Machine-learning estimates (not simulated directly)

With ML-r2SCAN with HSE06's shift, we obtain for non-crystalline As0.1P0.08Te0.82 (remark: a learned potential made the glass; this method failed a lab check) a predicted Tauc gap of 0.52 eV.
Calculations on the (0 1 3) orthorhombic Th3SnGe4Au4 surface (space group #38) with ML-DFT-r2SCAN yield a work function of 3.99 eV.
With ML-DFT-r2SCAN, we obtain for NaSrTaSiO6 (space group F-43m) a bulk modulus of 212 GPa.
With ML-DFT-r2SCAN, we obtain for Mg4Sc3Bi2Au3 (space group P-3m1) a plasma frequency of 3.12 eV.
Calculations on selenium on the tin site in cubic Sn3ZnSe4 (space group #215) (optimal growth conditions for forming the defect) with ML-r2SCAN+rVV10 with HSE06 band edges (remark: further charges may be stable) yield a formation energy with Fermi level in mid gap of 1.15 eV.
With ML-r2SCAN+rVV10, we obtain for monoclinic TaCuBaS4 (space group #11) a hole mass of 1.67 m_e.
With ML-r2SCAN+rVV10 with HSE06 band edges, we obtain for monolayer PtS2 on Bi(0001) (remark: this method failed a lab check) an electron barrier of 0.48 eV.
With ML-r2SCAN+rVV10, we obtain for I4/mmm In(101) on P42/mnm RuO2(100) (remark: this method failed a lab check) a work of separation of 1.75 J/m².